# Machine-learning estimates for materials that may not exist

Crystal  Space group  Functional  Remark  Result
HfSe2 monolayer contacted by ZrSiSe  -  ML-r²SCAN+rVV10  -  unrelaxed work of separation W_sep 0.3 J/m2
BiGa2AlS6  C2/c  ML-r²SCAN  without LO-TO splitting  top zone-centre optical mode 476 cm⁻¹
Mn7PdTaO8  F-43m  ML-r²SCAN  -  incompressibility 129 GPa
Sr3YGaTe6As2  C2/m  ML-r²SCAN+rVV10  -  directionally averaged lattice thermal conductivity κl at 300 K for a monoisotopic composition (Peierls–Boltzmann equation, r2SCAN) 0.9 W m-1 K-1
SrPd5Si  P4/mmm  ML-r²SCAN  -  formation energy from the elements -0.5 eV per atom
zinc disulfate  P-1  ML-r²SCAN  without LO-TO splitting  top zone-centre optical mode 1348 cm⁻¹
calcium selenite  Ibam  ML-HSE  -  estimated VBM–CBM gap 5.3 eV
film of Re on Si(111), with Mg segregation  -  ML-r²SCAN  -  interface energy E_int 0.8 J/m2